{"formula": "amorphous Si81Al12Y7 oxide", "xc": "ML-HSE06 hybrid DFT", "remark": "a learned potential made the glass", "predicted gap with tail states [eV]": 6.1}
{"formula": "a-Ge₂₅Se₃₉Te₃₆", "xc": "ML-r²SCAN+D3", "remark": "a learned potential made the glass", "predicted gap without tail states [eV]": 1.2}
{"formula": "a-As₁₇Se₅₉Si₅Te₁₉", "xc": "ML-HSE06 hybrid DFT", "remark": "a learned potential made the glass", "predicted gap without tail states [eV]": 1.9}
{"formula": "amorphous Si91Sc6Y3 oxynitride with 29% N", "xc": "ML-HSE06 hybrid DFT", "remark": "a learned potential made the glass", "predicted gap with tail states [eV]": 4.5}